Properties predicted by machine learning (not simulated directly):

strontium molybdate (112) (scheelite type)/titanium aluminide (101) interface by ML-r²SCAN+rVV10 (remark: this method failed a lab check) -> work of separation 1.46 J/m²
Ta-terminated tantalum nitride (10−12) (tungsten carbide structure)/cadmium(0001) interface by ML-r²SCAN+rVV10 (remark: this method failed a lab check) -> work of separation 2.52 J/m²
Mo-terminated trimolybdenum silicide (001) (A15 type)/cadmium(0001) interface by ML-r²SCAN+rVV10 (remark: this method failed a lab check) -> work of separation 2.20 J/m²
Co-terminated cobalt monosilicide (111) (FeSi type)/palladium(111) interface by ML-r²SCAN+rVV10 (remark: this method failed a lab check) -> work of separation 3.85 J/m²
lanthanum oxide (0001) (A-type sesquioxide type)/tungsten(110) interface by ML-r²SCAN+rVV10 (remark: this method failed a lab check) -> work of separation 1.62 J/m²
thorium dioxide (110) (fluorite type)/calcium(111) interface by ML-r²SCAN+rVV10 (remark: this method failed a lab check) -> work of separation 1.19 J/m²
Co(0001) on VSi2(0001) (C40 structure) by ML-r²SCAN+rVV10 (remark: this method failed a lab check) -> work of separation 4.33 J/m²
ceria(111) (fluorite type)/zirconium(0001) interface by ML-r²SCAN+rVV10 (remark: this method failed a lab check) -> work of separation 3.08 J/m²
lanthanum oxide (0001) (A-type sesquioxide type)/nickel(001) interface by ML-r²SCAN+rVV10 (remark: this method failed a lab check) -> work of separation 1.54 J/m²
indium oxide (01−12) (corundum structure)/sodium(110) interface by ML-r²SCAN+rVV10 (remark: this method failed a lab check) -> work of separation 1.57 J/m²
zirconium nitride (110) (rock salt type)/platinum(001) interface by ML-r²SCAN+rVV10 (remark: this method failed a lab check) -> work of separation 4.33 J/m²
B-terminated magnesium diboride (10−14) (aluminium diboride type)/CuAu(101) interface by ML-r²SCAN+rVV10 (remark: this method failed a lab check) -> work of separation 2.26 J/m²